Values estimated by a neural network for known or invented materials (not simulated directly)

formula & space group & system & functional & remark & result \\
\hline
MgSbO$_2$Br & Cmcm, No. 63 & Sb-on-Mg antisite, growth conditions giving the lowest defect formation energy & ML-r²SCAN with HSE06 band edges & further charges may be stable & formation energy with Fermi level in mid gap 0.87 eV \\
Lu2V2FeO9 & P-3 & (0001) surface, from the bulk band edges & ML-r²SCAN+U & - & ionization energy 5.49 eV \\
Si$_3$Ir–HfO$_2$ interface, with 4.5 interfacial O atoms per nm² & - & - & ML-DFT-r2SCAN & a learned potential made the glass; this method failed a lab check & effective work function 3.87 eV \\
In0.1875Al0.625Ga0.1875N/AlN on ZnO(10−10) & - & - & ML-HSE06 with spin–orbit coupling & this method failed a lab check & hole barrier from the first layer into the second 0.28 eV \\
In0.8125Ga0.1875As/Cd0.5Mg0.5Se on GaSb(001) & - & - & ML-HSE06 with spin–orbit coupling & this method failed a lab check & hole barrier from the first layer into the second 1.22 eV \\
BaTiO$_3$(11$\bar{2}$0) surface & R3m, No. 160 & from the bulk band edges & ML-DFT-r2SCAN & - & ionization energy 6.23 eV \\
Ga$_{0.5625}$In$_{0.4375}$As/Al$_{0.875}$In$_{0.125}$Sb heterojunction on a (001) GaAs substrate & - & - & ML-HSE06 with spin–orbit coupling & this method failed a lab check & electron barrier from the first layer into the second 0.33 eV \\
Li$_2$Ta$_2$O$_3$F$_6$ & P3$_1$21, No. 152 & - & ML-r²SCAN, averaged at 300 K, over all directions & - & mean hole mass 5.8 mₑ \\
β-Al$_{0.25}$In$_{0.25}$Ga$_{1.5}$O$_3$/β-In$_{0.5}$Al$_{1.5}$O$_3$ heterojunction on a (001) β-Ga$_2$O$_3$ substrate & - & - & an ML model of a dielectric-dependent hybrid with spin–orbit coupling & this method failed a lab check & electron barrier from the first layer into the second 0.78 eV \\
Ti$_3$Mo(110) surface & Fm$\bar{3}$m, No. 225 & - & ML-RPBE & - & adsorption energy of H by RPBE -0.86 eV \\
Ce$_2$Ni$_5$Ga$_5$ & Pmmm, No. 47 & - & ML-DFT-r2SCAN & - & formation energy -0.54 eV/atom \\
BaCu4P10 & R3m & Si on P's site, in the growth that favours it most & ML-r²SCAN with HSE06 band edges & further charges may be stable & formation energy with Fermi level in mid gap 0.94 eV \\
CeTa3Ti5Rh3O23 & P-1 & - & ML-r²SCAN+U & without LO-TO splitting & highest zone-center phonon frequency 832 cm-1 \\
BiIn$_3$Te$_6$ & P$\bar{3}$1c, No. 163 & - & ML-r²SCAN+rVV10 & - & formation energy -0.34 eV/atom \\
LiSr$_3$OsO$_6$ & C2, No. 5 & - & ML-DFT-HSE06 & - & predicted band gap 2.81 eV \\
Ca$_2$LaRh & Cmcm, No. 63 & - & ML-DFT-r2SCAN & - & plasma frequency 2.10 eV \\
CuPtO$_3$ & Cmmm, No. 65 & - & ML-DFT-r2SCAN & - & formation energy -0.66 eV/atom \\
a-(HfO$_2$)$_{0.66}$(SiO$_2$)$_{0.12}$(SrO)$_{0.11}$(ZrO$_2$)$_{0.11}$ & - & - & ML-r²SCAN with HSE06's shift & a learned potential made the glass; this method failed a lab check & predicted Tauc gap 5.52 eV \\
YbZnCl$_5$ & C2/m, No. 12 & - & ML-r²SCAN+D4 & - & formation energy -1.92 eV/atom \\
BiScO$_3$/PbSnO$_3$ heterojunction on a (001) SrHf$_{0.75}$Sn$_{0.25}$O$_3$ substrate & - & - & an ML model of a dielectric-dependent hybrid with spin–orbit coupling & this method failed a lab check & hole barrier from the first layer into the second 0.11 eV \\
Ag$_2$HgGeTe$_3$S & Cm, No. 8 & temp. 300 K & ML-r²SCAN+rVV10 & - & isotopically pure lattice thermal conductivity 0.37 W/(m K) \\
Yb$_3$Si$_5$–diamond(110) interface & - & - & ML-r²SCAN with HSE06 band edges & this method failed a lab check & electron barrier 4.23 eV \\
Ba$_4$V$_3$TiO$_4$(PO$_4$)$_4$F$_4$ & P$\bar{1}$, No. 2 & - & ML-DFT-r2SCAN & - & formation energy -3.07 eV/atom \\
a-Si$_{54}$C$_{26}$N$_{20}$ (at.%, 2.965 g/cm3) & - & - & ML-DFT-r2SCAN & a learned potential made the glass & static dielectric constant 13.1 \\